About these data: all values are estimated by a machine-learned model of the named method and are neither calculated nor measured. Some random noise has been added.

The table lists the ML-predicted HSE06 sequential binding energy (energy with which the preformed neutral cluster holds one further neutral interstitial) for a single vanadium interstitial attached to a vacant site bordered by one In in substitutional positions in germanium as about 2.4 eV.
System: a dopant-vacancy complex of composition Al2V in silicon with interstitial Pd attached; functional: ML-predicted HSE06; interstitial binding energy (relative to the existing neutral cluster and a distant neutral interstitial, positive if bound): 2.8 eV.
For a system consisting of the Tl/Ge(110) heterointerface hosting substitutional Al on the Ge site (remark: an idealized interface), the ML-predicted r2SCAN best-site segregation energy (interface minus semiconductor interior) is about -0.32 eV.
Applied to the Ni interstitial and interstitial Hf in adjacent positions in the bulk 2H-WSe2 lattice, ML-predicted HSE06 gives the neutral binding energy (referenced to the two isolated neutral defects, positive if pairing is favoured) as 0.7 eV.
Question: For Mn at a site normally held by La with the Sb_Al substitutional defect as its nearest neighbour in LaAlO3 (R-3c), what is the defect-pair binding energy (all species neutral, positive for attraction) in ML-predicted HSE06? Answer: 1.65 eV.
Entry for the Nb/Ge(001) heterointerface hosting the S-on-Ge substitution (remark: an idealized interface): ML-predicted r2SCAN segregation energy per atom (most stable interface position minus a position inside the semiconductor) = about -4.1 eV.
For the W(110)/TaN-ended ε-Fe2N-type Ta2N(10-11) junction incorporating 2.1 atoms/nm² of Ti (remark: this method has passed no lab check, and failed one on pairs that react), we find the ML-predicted r2SCAN+rVV10 relaxed separation work to be 4.21 J/m2.
Method: ML-predicted r2SCAN; property: segregation energy (energy change on moving the dopant from inside the semiconductor to its most stable interface site); structure: the ScGe/SiGe(110) interface with a single Cu interstitial (remark: an idealized interface); value: about -1.40 eV.
